Machine-learning estimates, not calculations

Q: What does ML-r2SCAN+rVV10 give for Os(0001) on MgB2(10−11) (aluminium diboride structure) (remark: this method has passed no lab check, and failed one on pairs that react)?
A: The W$_{sep}$ is 3.83 J/m2.

Task: estimate the ML-r2SCAN+rVV10 result for Immm K2PtS2(011) on P-3m1 MgBr2(0001).
Answer: W$_{sep}$ 0.23 J/m2

Q: What does ML-r2SCAN+rVV10 give for a V$_8$N (100) [P4$_2$/mnm]/PdAs$_2$ (100) [Pa$\bar{3}$] stack?
A: The W$_{sep}$ is 3.65 J/m2.

Q: What does ML-r2SCAN+rVV10 give for a Ni$_3$Si (100) [Pm$\bar{3}$m]/ScF$_3$ (100) [Pm$\bar{3}$m] stack (remark: this method failed a lab check: work of separation)?
A: The W$_{sep}$ is 0.71 J/m2.

Q: What does ML-r2SCAN+rVV10 give for a Ni$_5$Ge$_3$ (110) [C2]/SmRh (100) [Pm$\bar{3}$m] stack?
A: The W$_{sep}$ is 3.8 J/m2.

Task: estimate the ML-r2SCAN+rVV10 result for a MgPd (110) [Pm$\bar{3}$m]/Pd$_2$Si (10$\bar{1}$0) [P$\bar{6}$2m] stack.
Answer: W$_{sep}$ 2.78 J/m2

Task: estimate the ML-r2SCAN+rVV10 result for a ScGe (001) [Cmcm]/ZnSiN$_2$ (010) [Pna2$_1$] stack (remark: this method failed a lab check: work of separation).
Answer: W$_{sep}$ 2.09 J/m2

Task: estimate the ML-r2SCAN+rVV10 result for an IrO$_2$ (101) [P4$_2$/mnm]/Lu$_2$Si$_2$O$_7$ (010) [C2/m] stack (remark: this method failed a lab check: work of separation).
Answer: W$_{sep}$ 1.11 J/m2

Q: What does ML-r2SCAN+rVV10 give for a Pt$_2$Si (100) [I4/mmm]/Fe$_2$B (101) [I4/mcm] stack?
A: The W$_{sep}$ is 3.55 J/m2.

Task: estimate the ML-r2SCAN+rVV10 result for a HfRu (100) [Pm$\bar{3}$m]/RuO$_2$ (110) [P4$_2$/mnm] stack.
Answer: W$_{sep}$ 6.21 J/m2

Q: What does ML-r2SCAN+rVV10 give for a LiAlGe (110) [F$\bar{4}$3m]/Pb$_2$ZrTiO$_6$ (110) [I4mm] [perovskite (100)] stack?
A: The W$_{sep}$ is 1.34 J/m2.

Task: estimate the ML-r2SCAN+rVV10 result for an YB$_{12}$ (111) [Fm$\bar{3}$m]/Ti$_3$O (10$\bar{1}$0) [P$\bar{3}$1c] stack.
Answer: W$_{sep}$ 5.28 J/m2